Machine-learning estimates, not calculations

Task: estimate the estimated DFT-r2SCAN result for As migration by the interstitial mechanism in ZrO2 (P21/c) (monoclinic, charge +3).
Answer: migration barrier 3.07 eV

Task: estimate the ML-predicted DFT-HSE06 result for a Ru$_{C}$-H$_{i}$ pair in diamond (C) (remark: shallow levels aren't counted).
Answer: transition level above valence band (+2/+1) 0.07 eV

Task: estimate the surrogate DFT-HSE06 result for a Sc-on-B substitution next to a Zn-on-B substitution in h-boron nitride (remark: shallow levels aren't counted).
Answer: transition level above valence band (+1/0) 0.72 eV

Q: What does surrogate DFT-r2SCAN give for Y-vacancy-assisted migration of Y-site Mn in rhombohedral YOF (charge state -1)?
A: The migration barrier is 3.24 eV.